Rough figures, taken from calculations and perturbed at random.

Approximate HSE06 E(-1/-2) - E_VBM for a missing Hf atom in ferroelectric orthorhombic HfO₂ (remark: the host may rearrange around v_Hf(-1); v_Hf can rearrange into a lower defect): 2.04 eV.
Method: approximate r2SCAN; property: relative solute energy in bulk Si₀.₅Ge₀.₅ (solute in bulk Si taken as zero); structure: tellurium occupying Ge or Si lattice sites at the interface of Si₀.₅Ge₀.₅ on (111)-oriented silicon (1.95×10¹⁴ cm⁻²) (remark: the alloy is an ordered stand-in); value: 0.17 eV.
The approximate r2SCAN+rVV10 with HSE06 band edges valence band offset of SnSe with respect to WS₂ for a vertical WS₂/SnSe heterostructure of monolayers (remark: this method failed a lab check: barrier for holes) is 0.98 eV.
Estimated energy for Ge-site substitution in the sixth atomic plane of Ge with respect to the main interfacial site for the Si₀.₅Ge₀.₅/Ge(001) heterojunction with an interfacial Ge or Si atom replaced by Ga (1.55×10¹⁴ cm⁻²) (remark: the alloy is an ordered stand-in) (approximate r2SCAN): -0.05 eV.
Method: approximate r2SCAN; property: segregation energy relative to bulk germanium; structure: an interstitial sodium impurity at the film-substrate interface of Si₀.₅Ge₀.₅ on Ge(001) (1.55×10¹⁴ cm⁻²) (remark: the alloy is an ordered stand-in); value: about -0.1 eV.
For reference, the approximate r2SCAN E(-2/-3) - E_VBM for the complex formed by a Sr atom occupying a Hf lattice site and a C atom occupying an O lattice site in monoclinic HfO₂ (P2₁/c) is about 2.8 eV.
Method: approximate r2SCAN; property: binding energy (energy released on pairing) for Mg_Hf× + N_O•• -> (Mg_Hf–N_O)••; structure: the complex formed by a N atom occupying an O lattice site and a Mg atom occupying a Hf lattice site in m-HfO₂; value: 3.4 eV.
Density functional theory with approximate r2SCAN+rVV10 with HSE06 band edges puts the valence band offset of CdS with respect to Lu₂WO₆ for F-43m CdS(110) on P2/c Lu2WO6(001) at 1.85 eV.
